{"compound": "LaCu₄SiNi₅Au₂", "space_group": "P4/mmm", "method": "ML-r²SCAN", "plasma frequency [eV]": 3.72}
{"compound": "Rb3Mn2I8", "space_group": "R-3m", "method": "ML-r2SCAN+U+rVV10", "plasma frequency [eV]": 1.04}
{"compound": "Co5Ni3", "space_group": "Cmmm", "method": "ML-r²SCAN", "plasma frequency [eV]": 6.72}
{"compound": "intermetallic Mo₃Al₃Pt₂", "space_group": "Pmmm", "method": "ML-r²SCAN", "plasma frequency [eV]": 3.81}
{"compound": "intermetallic KYPt₂", "space_group": "P4/mmm", "method": "ML-r²SCAN", "plasma frequency [eV]": 4.29}
{"compound": "Sc2SnC", "space_group": "P63/mmc", "method": "ML-r2SCAN+rVV10", "plasma frequency [eV]": 4.71}
{"compound": "La2AgN", "space_group": "Cmcm", "method": "ML-r²SCAN", "plasma frequency [eV]": 3.11}
{"compound": "intermetallic PtRh₆Al", "space_group": "C2/m", "method": "ML-r²SCAN", "plasma frequency [eV]": 3.73}
{"compound": "Ag₆NaSi (silver sodium silicide)", "space_group": "Pmm2", "method": "ML-r²SCAN", "plasma frequency [eV]": 5.30}
{"compound": "NbNiB", "space_group": "C2/m", "method": "ML-r²SCAN", "plasma frequency [eV]": 3.63}
{"compound": "SrZr3Al5Zn6", "space_group": "R3", "method": "ML-r²SCAN", "plasma frequency [eV]": 2.84}
{"compound": "CaSc2In2", "space_group": "P-3m1", "method": "ML-r²SCAN", "plasma frequency [eV]": 2.21}
{"compound": "intermetallic Sc₂PtAg₃Sn₄", "space_group": "P3m1", "method": "ML-r²SCAN", "plasma frequency [eV]": 3.70}
{"compound": "YSc₂P₃ (yttrium scandium phosphide)", "space_group": "P3̄m1", "method": "ML-r²SCAN", "plasma frequency [eV]": 2.32}
{"compound": "VCr3Al2", "space_group": "P4mm", "method": "ML-r²SCAN", "plasma frequency [eV]": 2.32}
{"compound": "V₃WC₄ (vanadium tungsten carbide)", "space_group": "Imm2", "method": "ML-r2SCAN, from the Fermi surface", "average Drude plasma frequency [eV]": 4.59}
{"compound": "Y8NiAs3Te4", "space_group": "R-3m", "method": "ML-r2SCAN+rVV10", "plasma frequency [eV]": 1.99}
{"compound": "Al₂Fe₃O₂N", "space_group": "P3̄m1", "method": "ML-r2SCAN, from the Fermi surface", "average Drude plasma frequency [eV]": 2.62}
{"compound": "TiAu6In", "space_group": "P4/mmm", "method": "ML-r²SCAN", "plasma frequency [eV]": 3.87}
{"compound": "MgNi3Si6", "space_group": "R-3m", "method": "ML-r²SCAN", "plasma frequency [eV]": 4.89}
{"compound": "intermetallic Y₆TiMn₃Ni₁₄", "space_group": "I4/mmm", "method": "ML-r²SCAN", "plasma frequency [eV]": 2.28}
{"compound": "intermetallic VPd₂Cu", "space_group": "Fm3̄m", "method": "ML-r²SCAN", "plasma frequency [eV]": 3.30}
{"compound": "SnMn4Ir", "space_group": "C2/m", "method": "ML-r²SCAN", "plasma frequency [eV]": 2.70}
{"compound": "ScTh₂GeSb", "space_group": "Amm2", "method": "ML-r²SCAN", "plasma frequency [eV]": 2.56}